Predictions of a model fitted to DFT for known or invented materials:

- Be4 Cu6 O13 Y2 in Pmmm, orthorhombic: ML-r2SCAN (remark: without LO-TO splitting) top optical phonon 967 cm-1
- Co1 Nb2 O8 Sn1 in C2/m, monoclinic: ML-HSE06, on the structure from r²SCAN+U electronic permittivity 4.97
- Co2 O11 Os2 in R-3m, rhombohedral: ML-r²SCAN+U+rVV10 bulk modulus 36.0 GPa
- 1L MoS2/Cu(100) interface: ML-r²SCAN+rVV10 with HSE06 band edges (remark: this method failed a lab check) electron barrier 0.57 eV
- Cu6 Hf3 Li11 S16 Sc1 in R-3, rhombohedral: ML-r2SCAN predicted band gap 1.37 eV
- melt-quenched amorphous GeSiSeS (atomic ratio Ge:Si:Se:S = 27:9:49:15): an ML model of a learned potential density 3.62 g/cm³
- C2 Mo2 N2 Ta1 Zr1 in C2/m, monoclinic: ML-r2SCAN energy of formation -0.76 eV/atom
- Br6 In1 Rb2 Sc1 in R-3, rhombohedral: ML-HSE06 predicted band gap 3.12 eV
- F6 In1 Ni1 in R-3, rhombohedral: ML-r2SCAN mean electron mass 12.0 m_e
- CuPd(110)/Li2O(110) interface: ML-r²SCAN+rVV10 (remark: this method failed a lab check) work of separation 1.25 J/m²
- Cs3 F24 Ir4 Rb9 in P63/m, hexagonal: ML-r2SCAN mean electron mass 8.0 m_e
- Co1 Ni1 Te2 in P-3m1, trigonal: ML-r2SCAN shear modulus 44.8 GPa